Machine-learning estimates, not calculations

Calculations on V_Hf-mediated In_Hf diffusion in monoclinic hafnium oxide HfO2 (P21/c) (monoclinic, q = -5) with ML-predicted r2SCAN yield a migration barrier of 2.44 eV.

With ML-HSE06, we obtain for Mn migration by the interstitial mechanism in ZrO2 (P42/nmc) (tetragonal, charge +1) a migration barrier of 1.98 eV.

Calculations on Te migration by the vacancy mechanism in AlN (P63mc) (wurtzite, on N's site, paired with a vacancy of N, charge +2) with estimated r2SCAN yield a migration barrier of 4.8 eV.

With ML-r2SCAN, we obtain for Ge migration by the vacancy mechanism in ZnSe (F-43m) (zinc-blende, on Zn's site, paired with a vacancy of Zn, charge 0) a migration barrier of 1.81 eV.

With ML-estimated r2SCAN, we obtain for diffusion of interstitial Sc in rhombohedral lanthanum aluminum oxide LaAlO3 (R-3c) (rhombohedral, q = +3) a migration barrier of 1.86 eV.

With surrogate r2SCAN, we obtain for P migration by the interstitial mechanism in SrTiO3 (I4/mcm) (tetragonal, charge +3) a migration barrier of 1.13 eV.

Calculations on V_As-mediated O_As diffusion in cubic aluminum arsenide AlAs (F-43m) (zinc-blende, q = +2) with ML-predicted r2SCAN yield a migration barrier of 2.81 eV.

With ML-estimated r2SCAN, we obtain for V_Be-mediated Ga_Be diffusion in hexagonal beryllium oxide BeO (P63mc) (wurtzite, q = -1) a migration barrier of 1.98 eV.